The ML-estimated high-frequency permittivity of SrSiSb2 is 11.1.
entry: HfNbMnTiVC5 | ML-estimated hardness H | 20.1 GPa
Gd2C2O7 (C2/m)    ML-estimated thermal conductivity    2.9 W m⁻¹ K⁻¹
Note that the room-temperature ML-estimated band gap of AgAs2GaSe6 is 1.41 eV.
In the case of NaBr0.95Cl0.05, the room-temperature ML-estimated band gap is 7.06 electron volts.
Keep in mind that the ML-estimated band-gap energy of K3Nd4Cr6Bi3O30 is 1.25 eV.
Property summary for Ni3S: ML-estimated shear modulus, 56 GPa.
ZrPbSe3 [R-3] has a room-temperature ML-estimated thermal conductivity κ of 0.58 W/mK.
Fe7Li6N16 displays an ML-estimated incompressibility of 80 GPa.
Nominal ML-estimated band gap of Ba0.25Cd0.75Al2S4: 3.25 electron volts
The ML-estimated high-frequency dielectric constant of GaVO4 equals 4.00.
The ML-estimated enthalpy of formation characteristic of FeHSe2 is -0.27 eV/atom.
Zr5NiBi3 shows an ML-estimated Debye temperature Θ_D of around 256 kelvin.
LuAl2Rh5 displays an ML-estimated θ_D of 340 K.
ML-estimated Debye temperature (RbZnH3): 380 kelvin
OK so GaP0.13Sb0.87 has an ML-estimated fundamental gap of 0.47 eV.